Task: estimate the ML-r²SCAN+rVV10 with HSE06 band edges result for the interface between Al3Sc(111) and GeO2(0001) (quartz type).
Answer: n-type Schottky barrier 0.4 eV

Q: What does ML-r²SCAN+rVV10 with HSE06 band edges give for the interface between Pb(001) and olivine-type BeAl2O4(100)?
A: The n-type Schottky barrier is 5.0 eV.

Task: estimate the ML-r²SCAN+rVV10 with HSE06 band edges result for the interface between Ce(001) and rutile-type MgF2(101).
Answer: n-type Schottky barrier 2.0 eV

Task: estimate the ML-r²SCAN+rVV10 with HSE06 band edges result for the interface between Pb(001) and BaO-terminated cubic perovskite-type BaZrO3(001).
Answer: n-type Schottky barrier 2.0 eV

Task: estimate the ML-r²SCAN+rVV10 with HSE06 band edges result for CuPd(110) on BeO(10−10) (wurtzite structure).
Answer: n-type Schottky barrier 5.6 eV

Q: What does ML-r²SCAN+rVV10 with HSE06 band edges give for Zn(0001) on SrO(110) (rock salt structure)?
A: The n-type Schottky barrier is 1.5 eV.

Task: estimate the ML-r²SCAN+rVV10 with HSE06 band edges result for the interface between CuPd(110) and thortveitite-type Sc2Si2O7(111).
Answer: n-type Schottky barrier 2.5 eV

Task: estimate the ML-r²SCAN+rVV10 with HSE06 band edges result for the interface between Cu3Au(111) and B-type pentoxide-type Nb2O5(100).
Answer: n-type Schottky barrier 0.3 eV